Surrogate-model predictions

Fm-3m AcH2(110) on P-31m Ta2N(11-2-1) by surrogate r2SCAN+rVV10 → work of separation 1.58 J/m²
GdSb(100) on a BaO2(110) substrate by surrogate r2SCAN+rVV10 (remark: this method failed a lab check: work of separation) → work of separation 1.48 J/m²
Mo3Ga(110) on a PrCd(111) substrate by surrogate r2SCAN+rVV10 → work of separation 3.16 J/m²
Pr2O2Te(101) on an InS(100) substrate by surrogate r2SCAN+rVV10 → work of separation 0.5 J/m²
NiSb2(101) on an InBr(010) substrate by surrogate r2SCAN+rVV10 (remark: this method failed a lab check: work of separation) → work of separation 0.5 J/m²
PdCoO2(0001) on an YMg(100) substrate by surrogate r2SCAN+rVV10 → work of separation 5.73 J/m²
Ir3Si4(100) on a Co2Si(101) substrate by surrogate r2SCAN+rVV10 → work of separation 4.09 J/m²
VIr3(100) on a Pt3Si(10-1) substrate by surrogate r2SCAN+rVV10 → work of separation 4.75 J/m²
IrO2(110) on a Ni2B(101) substrate by surrogate r2SCAN+rVV10 → work of separation 2.98 J/m²
RhTe(10-10) on a Ti2GaC(0001) substrate by surrogate r2SCAN+rVV10 → work of separation 3.59 J/m²
Tm(0001) on an YF3(111) substrate by surrogate r2SCAN+rVV10 (remark: this method failed a lab check: work of separation) → work of separation 1.41 J/m²
Cu3Al(100) on a CaNb2O4(011) substrate by surrogate r2SCAN+rVV10 (remark: this method failed a lab check: work of separation) → work of separation 1.81 J/m²
R-3m SrUO4(01-12) on P-1 Bi4O7(010) by surrogate r2SCAN+rVV10 → work of separation 0.57 J/m²
ZrSi(010) on a TaRu(101) substrate by surrogate r2SCAN+rVV10 → work of separation 3.87 J/m²
Fe(110) on Li-ended LiAlO2(101) (γ-LiAlO2 structure) by surrogate r2SCAN+rVV10 (remark: this method failed a lab check: a work of adhesion's change between two substrates) → work of separation 1 J/m²
C2/c Ta2O5(100) on R-3 NaBiO3(0001) by surrogate r2SCAN+rVV10 → work of separation 0.43 J/m²
P6/mmm YSi2(10-11) on Pm-3m CoAl(110) by surrogate r2SCAN+rVV10 → work of separation 2.86 J/m²
SrWO4(101) on a CaWO4(101) substrate by surrogate r2SCAN+rVV10 → work of separation 1.35 J/m²
I4/mcm Fe2B(101) on Im-3m Ta(100) by surrogate r2SCAN+rVV10 → work of separation 4.87 J/m²
F-43m CdSe(100) on Pna21 ZnCl2(010) by surrogate r2SCAN+rVV10 → work of separation 0.75 J/m²
TbMg(111) on a LuRh2(111) substrate by surrogate r2SCAN+rVV10 → work of separation 3.88 J/m²
P4/mbm Ta3B2(100) on P-3m1 Ta2C(10-10) by surrogate r2SCAN+rVV10 → work of separation 5.72 J/m²
ZrB2(10-11) on a ScPt(111) substrate by surrogate r2SCAN+rVV10 → work of separation 3.06 J/m²
ScS(100) on a PdTe(0001) substrate by surrogate r2SCAN+rVV10 → work of separation 1.67 J/m²
YCo5(10-10) on a MgBr2(0001) substrate by surrogate r2SCAN+rVV10 (remark: this method failed a lab check: work of separation) → work of separation 0.41 J/m²
ZrSi(001) on a MoGe2(001) substrate by surrogate r2SCAN+rVV10 → work of separation 2.83 J/m²
Ti3AlC(100) on a V3B2(100) substrate by surrogate r2SCAN+rVV10 → work of separation 5.36 J/m²
Pm-3m NdCd(110) on Fd-3m MgCu2(100) by surrogate r2SCAN+rVV10 → work of separation 2.14 J/m²
YCu5(11-21) on a PaIr3(100) substrate by surrogate r2SCAN+rVV10 → work of separation 4.31 J/m²
GdSb(100) on a Fe3Al(110) substrate by surrogate r2SCAN+rVV10 → work of separation 2.23 J/m²
HfW2(100) on a Ru7B3(0001) substrate by surrogate r2SCAN+rVV10 → work of separation 5.57 J/m²
NbC(100) on a CuS(0001) substrate by surrogate r2SCAN+rVV10 → work of separation 1.67 J/m²